Estimates for ideal, clean interfaces

At the surrogate r2SCAN+rVV10 level, P6/mmm ThIr5(10-10) on Cmce Bi2TeO6(010) (remark: this method failed a lab check: work of separation) shows an interfacial work of separation of 3.37 J m-2.
At the surrogate r2SCAN+rVV10 level, orthorhombic CrB(111) grown on β-Mo2N(100) shows an interfacial work of separation of 3.87 J m-2.
At the surrogate r2SCAN+rVV10 level, orthorhombic Cr3C2(001) grown on orthorhombic BaPd(010) shows an interfacial work of separation of 1.43 J m-2.
At the surrogate r2SCAN+rVV10 level, Pnma BaI2(001) on P21/m HfS3(001) shows an interfacial work of separation of 0.23 J m-2.
At the surrogate r2SCAN+rVV10 level, rhombohedral Ba2BiSbO6(0001) grown on trigonal La2O3(0001) shows an interfacial work of separation of 0.68 J m-2.
According to surrogate r2SCAN+rVV10, Fd-3m YRh2(100) on P63/mmc Lu(10-10) has an interfacial work of separation of 4.05 J m-2.
According to surrogate r2SCAN+rVV10, Pnma Ni2Ge(001) on Pnma NiSi(111) has an interfacial work of separation of 4.51 J m-2.
According to surrogate r2SCAN+rVV10, I4/mcm Mo5Si3(100) on P63/mmc Tb(10-11) has an interfacial work of separation of 3.52 J m-2.